# Learned estimates of DFT results for known or invented materials (not calculations)

When the (0001) facet of LaAuAs (P3m1, No. 156) is calculated with ML-RPBE, the NH adsorption energy using the revised PBE functional of Hammer, Hansen and Nørskov is -0.29 eV.

We ran an ML model of the study of adsorption in HSE06+D4 (starting from r²SCAN's structures) on the (10-11) surface of HfPdGa (P-62m) and found that its HSE06-D4 Ead of S is -3.05 eV.

When the (10-11) surface of Ba4Ta2WO12 (R3m) is calculated with ML-RPBE, the RPBE-calculated hydrogen adsorption energy ΔE_H* is 0.35 eV.

When the (001) surface of LiRhSi (P4/nmm) is calculated with ML-RPBE, the RPBE-calculated hydrogen adsorption energy ΔE_H* is -0.05 eV.